Approximate values: calculated results with some random noise added.

The short answer is that the approximate HSE metastable transition level below conduction band (-4/-5) for a nearest-neighbor V_Hf–V_O pair in polar orthorhombic hafnium(IV) oxide (Pca2_1, No. 29) (remark: v_Hf–v_O(-4) may not be converged) is 0.16 eV.
The entry for a nearest-neighbor Al_Si–F_C pair in 4H-carborundum records the approximate HSE metastable transition level below conduction band (+1/0) as 1.92 eV.
The value we adopt for the approximate HSE metastable transition level below conduction band (+1/0) of a nearest-neighbor Hf_Zr–O_i pair in m-zirconium(IV) oxide is 4.2 eV.
System: a nearest-neighbor Zn_Ga–V_O pair in monoclinic gallium sesquioxide; functional: approximate HSE; metastable transition level below conduction band (0/-1): about 2.17 eV.
With exchange and correlation described by approximate HSE, the metastable transition level below conduction band (+6/+5) for a nearest-neighbor C_O–Ge_In pair in bixbyite diindium trioxide (remark: the host may rearrange around C_O–Ge_In(+5); C_O–Ge_In(+5) may not be converged) is about 2.12 eV.
The predicted metastable transition level below conduction band (-1/-2) for O on As's site next to a vacancy of As in zinc-blende GaAs (F-43m) (remark: O_As–v_As(-2) can rearrange into a lower defect; the host may rearrange around O_As–v_As(-2); O_As–v_As can rearrange into a lower defect), using approximate HSE, is about 0.40 eV.
